ML estimates.

NaPb₂Si (Amm2) by ML-r2SCAN => bare plasma frequency ωpl 5.08 eV
NiPtRh₂Th₄ (R-3m) by ML-r2SCAN => bare plasma frequency ωpl 4.77 eV
CaGaSn2 (Cmcm) by ML-r2SCAN => bare plasma frequency ωpl 5.55 eV
BiFe₆IrPd₁₄ (P-4m2) by ML-r2SCAN => bare plasma frequency ωpl 3.71 eV
Ge₃HfIr₂Mo₂ (P6/mmm) by ML-r2SCAN => bare plasma frequency ωpl 3.53 eV
Y16CuNi3Ir8 (Pmma) by ML-r2SCAN => bare plasma frequency ωpl 2.36 eV
NiTi₆Zn₅ (P-3m1) by ML-r2SCAN => bare plasma frequency ωpl 1.98 eV
Co₆Mg₆Tb (P6/mmm) by ML-r2SCAN => bare plasma frequency ωpl 3.32 eV
Ba₂Bi₂SSc₂ (I4/mmm) by ML-r²SCAN+rVV10 => bare plasma frequency ωpl 2.16 eV
AgInMn (Cmcm) by ML-r2SCAN => bare plasma frequency ωpl 4.30 eV
AgGa₃Hf₄ (Pmm2) by ML-r2SCAN => bare plasma frequency ωpl 3.77 eV
Bi₂NP (Cmc2₁) by ML-r2SCAN => bare plasma frequency ωpl 1.61 eV